Surrogate-model predictions

4H-silicon carbide, defect pair of chlorine at an interstitial site and phosphorus replacing silicon by ML-HSE06 (remark: shallow levels aren't counted) => (+2/0) CTL above the VBM 1.9 eV
α-quartz silica, defect pair of a silicon vacancy and cadmium replacing silicon by estimated HSE06 => association energy (energy released on pairing) for Cd_Si⁻² + V_Si⁻¹ -> (Cd_Si-V_Si)⁻³ 0.93 eV
monoclinic hafnium oxide (#14), defect pair of yttrium replacing hafnium and arsenic replacing oxygen by ML-predicted HSE06 (remark: shallow levels aren't counted) => (+2/+1) CTL above the VBM 2.34 eV
cubic indium oxide, defect pair of chromium at an interstitial site and fluorine replacing oxygen by surrogate HSE06 => association energy (energy released on pairing) for Fermi level at the host's own trapped hole's level -1.07 eV
gallium nitride, defect pair of chlorine at an interstitial site and cadmium replacing gallium by estimated HSE06 (remark: shallow levels aren't counted) => (-1/-2) CTL above the VBM 3.01 eV
rutile titanium dioxide, defect pair of chlorine at an interstitial site and an oxygen vacancy by surrogate HSE06 (remark: shallow levels aren't counted) => (+3/+2) CTL above the VBM 1.98 eV
α-alumina (#167), defect pair of nitrogen at an interstitial site and copper at an interstitial site by ML-estimated HSE06 => association energy (energy released on pairing) for Cu_i⁺² + N_i⁰ -> (Cu_i-N_i)⁺² 0.79 eV
cubic diamond (carbon), defect pair of nickel at an interstitial site and iron at an interstitial site by ML-HSE06 => association energy (energy released on pairing) for Fe_i⁺¹ + Ni_i⁺¹ -> (Fe_i-Ni_i)⁺² -0.11 eV
β-gallium oxide, defect pair of yttrium replacing gallium and tin replacing gallium by ML-HSE06 => association energy (energy released on pairing) for Fermi energy at mid-gap -0.03 eV
aluminum nitride, defect pair of sodium at an interstitial site and calcium replacing aluminum by ML-HSE06 => association energy (energy released on pairing) for Ca_Al⁺¹ + Na_i⁺¹ -> (Ca_Al-Na_i)⁺² 0.01 eV
m-zirconia, defect pair of phosphorus replacing zirconium and lanthanum replacing zirconium by ML-HSE06 (remark: shallow levels aren't counted) => (-2/-4) CTL below the CBM 0.16 eV
HfZrO4 (Pc), F on O's site next to Te on O's site, an ordered alloy by ML-predicted HSE06 => association energy (energy released on pairing) for F_O⁺¹ + Te_O⁺⁶ -> (F_O-Te_O)⁺⁷ -0.56 eV
silicon, defect pair of nickel at an interstitial site and a substitutional gold atom by estimated HSE06 (remark: shallow levels aren't counted) => (+1/0) CTL below the CBM 0.94 eV
zinc oxide, defect pair of nickel at an interstitial site and an oxygen vacancy by estimated HSE06 => association energy (energy released on pairing) for V_O⁰ + Ni_i⁰ -> (V_O-Ni_i)⁰ 0.53 eV
hexagonal germanium dioxide, defect pair of phosphorus replacing oxygen and arsenic replacing oxygen by ML-estimated HSE06 (remark: shallow levels aren't counted) => (0/-1) CTL above the VBM 4.41 eV